YLu(BO3)2 (P-4)
functional: ML-r2SCAN, quasi-harmonic to first order
α_V/3 at 300 K (r2SCAN): 6 ppm/°C

Ga13Al14Ge2As27 (R3)
functional: ML-r2SCAN, quasi-harmonic to first order
α_V/3 at 300 K (r2SCAN): 6 ppm/°C

Ca3Ga3Co3Si6Ru3W (I-4m2)
functional: ML-r2SCAN, quasi-harmonic to first order
α_V/3 at 300 K (r2SCAN): 9 ppm/°C

BaCaSi4 (Pnma)
functional: ML-r2SCAN, quasi-harmonic to first order
α_V/3 at 300 K (r2SCAN): 16 ppm/°C

La6TaGa6Ge9W2 (Pmmm)
functional: ML-r2SCAN, quasi-harmonic to first order
α_V/3 at 300 K (r2SCAN): 11 ppm/°C

AuRhSe4 (P2/m)
functional: ML-r2SCAN+rVV10, quasi-harmonic to first order
α_V/3 at 300 K (r2SCAN): 9 ppm/°C

LaNb2Al (Pmma)
functional: ML-r2SCAN, quasi-harmonic to first order
α_V/3 at 300 K (r2SCAN): 9 ppm/°C

Sc2O2(SeO3) (P21/c)
functional: ML-r2SCAN, quasi-harmonic to first order
α_V/3 at 300 K (r2SCAN): 7 ppm/°C

CuNi4O8 (R-3m)
functional: ML-r2SCAN+U
mean linear CTE at 300 K: 7 ppm/°C

Zr7TiN9 (Pm-3m)
functional: ML-r2SCAN
mean linear CTE at 300 K: 7 ppm/°C

MgCr3B4 (Cm)
functional: ML-r2SCAN
mean linear CTE at 300 K: 8 ppm/°C

Zn12Ge5O21(SO3) (P1)
functional: ML-r2SCAN
mean linear CTE at 300 K: 3 ppm/°C

Zr3CoGe3 (C2/m)
functional: ML-r2SCAN, quasi-harmonic to first order
α_V/3 at 300 K (r2SCAN): 9 ppm/°C

Ca4PdAg3 (P4/mmm)
functional: ML-r2SCAN, quasi-harmonic to first order
α_V/3 at 300 K (r2SCAN): 19 ppm/°C

La4NS3 (Cmmm)
functional: ML-r2SCAN, quasi-harmonic to first order
α_V/3 at 300 K (r2SCAN): 10 ppm/°C

Ti3NbGe2B3 (R3m)
functional: ML-r2SCAN, quasi-harmonic to first order
α_V/3 at 300 K (r2SCAN): 7 ppm/°C

NbNi5B2 (Immm)
functional: ML-r2SCAN, quasi-harmonic to first order
α_V/3 at 300 K (r2SCAN): 9 ppm/°C

Hf2InPb7C3 (P3m1)
functional: ML-r2SCAN
mean linear CTE at 300 K: 14 ppm/°C

Zn2GeS4 (I-42m)
functional: ML-r2SCAN+rVV10, quasi-harmonic to first order
α_V/3 at 300 K (r2SCAN): 8 ppm/°C

BeP2 (P21/c)
functional: ML-r2SCAN
mean linear CTE at 300 K: 5 ppm/°C

Sr2VO4 (I4/mmm)
functional: ML-r2SCAN, quasi-harmonic to first order
α_V/3 at 300 K (r2SCAN): 12 ppm/°C

Ca2Cu3O5 (P21/c)
functional: ML-r2SCAN
mean linear CTE at 300 K: 12 ppm/°C

Na2SrZn2O4 (C2/m)
functional: ML-r2SCAN+U
mean linear CTE at 300 K: 14 ppm/°C

AcLaAsCS6 (Pna21)
functional: ML-r2SCAN+rVV10
mean linear CTE at 300 K: 13 ppm/°C

Pd4Tl3 (Pm-3n)
functional: ML-r2SCAN
mean linear CTE at 300 K: 19 ppm/°C

elpasolite K2NaFeF6
functional: ML-r2SCAN, quasi-harmonic to first order
α_V/3 at 300 K (r2SCAN): 30 ppm/°C

Mg4SiPtO8 (P31m)
functional: ML-r2SCAN, quasi-harmonic to first order
α_V/3 at 300 K (r2SCAN): 6 ppm/°C

Ti4RhCu (P4/mmm)
functional: ML-r2SCAN, quasi-harmonic to first order
α_V/3 at 300 K (r2SCAN): 9 ppm/°C

NaAlO2 (R-3m)
functional: ML-r2SCAN, quasi-harmonic to first order
α_V/3 at 300 K (r2SCAN): 11 ppm/°C

Pd4Hg5Te (P-4m2)
functional: ML-r2SCAN
mean linear CTE at 300 K: 16 ppm/°C

Ba2Sr5 (C2/c)
functional: ML-r2SCAN, quasi-harmonic to first order
α_V/3 at 300 K (r2SCAN): 19 ppm/°C

Li10Mn3FeO11 (R3)
functional: ML-r2SCAN
mean linear CTE at 300 K: 16 ppm/°C